a film of orthorhombic Ru4Si3(001) on cubic Ge(100) was studied in ML-r2SCAN+rVV10 (remark: this method failed a lab check), where its work of separation equals 2.6 J/m^2.